| compound | symmetry | functional | remark | maximum zone-center phonon frequency (no LO-TO splitting) [cm^-1] |
|---|---|---|---|---|
| monoclinic Sr3ZrSi2O9 | No. 14 | ML-r2SCAN | without LO-TO splitting | 1048 |
| cubic Ge19Am4I4 | No. 218 | ML-r²SCAN0 | without LO-TO splitting | 263 |
| monoclinic Fe4Ge3Te3O16 | No. 12 | ML-r²SCAN+U | without LO-TO splitting | 831 |
| trigonal Zr8C7Te2 | No. 164 | ML-r2SCAN | without LO-TO splitting | 681 |
| cubic VMnRuSi | No. 216 | ML-r2SCAN | without LO-TO splitting | 326 |
| rhombohedral Y16Hf15AsO56 | No. 166 | ML-r2SCAN | without LO-TO splitting | 783 |
| monoclinic Rb4Bi6O11 | No. 4 | ML-r2SCAN | without LO-TO splitting | 664 |
| trigonal Na2BaTe2 | No. 164 | ML-r2SCAN | without LO-TO splitting | 160 |
| monoclinic RbYS2 | No. 12 | ML-r²SCAN+rVV10 | without LO-TO splitting | 289 |
| monoclinic Pd3SnO8 | No. 10 | ML-r2SCAN | without LO-TO splitting | 673 |
| NdBe3P3 | P63/mmc | ML-HSE06 | without LO-TO splitting | 617 |
| Mg3Zr2TiN6 | P31m | ML-r²SCANh | without LO-TO splitting | 711 |